Machine-learning estimates, not calculations

Formula, Functional, Remark, Work of separation [J/m²]
film of Os(0001) on Y-ended YB2(0001), estimated r2SCAN+rVV10, "this method has passed no lab check, and failed one on pairs that react", 3.94
Fm-3m RbF(100) on Pnma SrHfO3(001), estimated r2SCAN+rVV10, -, 0.49
La(0001) (P63/mmc)/PtSe2(0001) (P-3m1) interface, estimated r2SCAN+rVV10, -, 2.14
HoTe(100) (Fm-3m)/SrZrO3(101) (Pnma) interface, estimated r2SCAN+rVV10, this method failed a lab check: work of separation, 1.4
Ag(100) (Fm-3m)/Cu2O(110) (Pn-3m) interface, estimated r2SCAN+rVV10, this method failed a lab check: work of separation, 1.8
Os(0001) on MoB2(01−12) (rhombohedral MoB2 structure), estimated r2SCAN+rVV10, "this method has passed no lab check, and failed one on pairs that react", 4.07
Y2C(0001) (R-3m)/MnPt(101) (P4/mmm) interface, estimated r2SCAN+rVV10, -, 3.01
NbTe4(110) (P4/mcc)/CuInS2(110) (I-42d) interface, estimated r2SCAN+rVV10, this method failed a lab check: work of separation, 0.41
LaB6(111) (Pm-3m)/Fe(111) (Im-3m) interface, estimated r2SCAN+rVV10, -, 2.64
LaZn5(10-10) (P6/mmm)/AlAs(100) (F-43m) interface, estimated r2SCAN+rVV10, this method failed a lab check: work of separation, 2.1
YSi2(11-20) (P6/mmm)/CuAlTe2(110) (I-42d) interface, estimated r2SCAN+rVV10, this method failed a lab check: work of separation, 0.65
W5Si3(110) (I4/mcm)/W2B(211) (I4/mcm) interface, estimated r2SCAN+rVV10, -, 5.22
Y3Ge5(010) (Fdd2)/Ta2C(01-11) (P-3m1) interface, estimated r2SCAN+rVV10, -, 2.42
AlB2(10-11) (P6/mmm)/Li3P(10-10) (P63/mmc) interface, estimated r2SCAN+rVV10, this method failed a lab check: work of separation, 0.82
YMg(100) (Pm-3m)/Sr2Nb5O9(001) (P4/mmm) interface, estimated r2SCAN+rVV10, -, 2.23
MgBe2N2(10-11) (P-3m1)/CaCd2As2(10-11) (P-3m1) interface, estimated r2SCAN+rVV10, -, 0.4
ThRh3(111) (Pm-3m)/BaTiO3(110) (P4mm) interface, estimated r2SCAN+rVV10, this method failed a lab check: work of separation, 1.51
film of Sc(0001) on NiGe(210), estimated r2SCAN+rVV10, "this method has passed no lab check, and failed one on pairs that react", 3.19
Fe(100) (Im-3m)/Ir(100) (Fm-3m) interface, estimated r2SCAN+rVV10, -, 5.33
film of Pt3Sn(111) on NiSi2(111), estimated r2SCAN+rVV10, "this method has passed no lab check, and failed one on pairs that react", 3.08
TiB(101) (Pnma)/SrSn(001) (Cmcm) interface, estimated r2SCAN+rVV10, -, 1.84
R32 Ni3S2(21-31) on F-43m InAs(110), estimated r2SCAN+rVV10, this method failed a lab check: work of separation, 0.58
Fm-3m Ir2P(111) on P21212 Pd7Se4(110), estimated r2SCAN+rVV10, -, 2.77
film of Os(0001) on RuB2(110), estimated r2SCAN+rVV10, "this method has passed no lab check, and failed one on pairs that react", 4.47